Estimates, from a fitted model

Columns: ML-estimated formation enthalpy [eV/atom]; ML-estimated Debye temperature [K]
Zr2Sn3S10, -1.03, 250
LiCeH4, -0.60, 450
HoAl13, -0.15, 430
RbC3 [#140], 0.13, 210
Tl4W5O17, -1.91, 210
K5Sn2Cl13, -1.74, 170
TiNi2Ge, -0.57, 310
Sm2S2C2 [#12], -1.42, 270
Dy2Ru2O7, -2.50, 470
BeBi2Cl8, -1.17, 160
Cs3CeI6, -1.77, 99
Zn3Au5, -0.21, 190
Ge2Ni3Sr, -0.46, 300
Te3N2 [#14], 0.45, 170
Sr3.96Ba0.04As2.6, -1.25, 230
Na2Mn2Cu3O6, -1.47, 380
Gd2CF2, -2.60, 360
Rb3Mo2F12, -2.87, 210
YInNi2 [Fm-3m], -0.43, 290
TiCdS3, -1.14, 280
Gd0.9Mn0.1S1.01O0.015, -2.18, 270
NaIH2F2, -1.61, 200
FeI3, -0.30, 120
NbAl1.25Cu0.75, -0.41, 450